Estimates, from a fitted model

ML-estimated volume per atom [Å^3]
Sb2Rh3S2: 18.0
B4Nd5: 21
CaC2(ON)2: 11.3
Sm0.2Ce1.8Zn6Ge3: 19.1
Cs3Eu2Br9: 38
Na4Cu4Sn19: 25
FeGe7H5Br5O: 22
Ba3Mn10Zn4O27: 11.7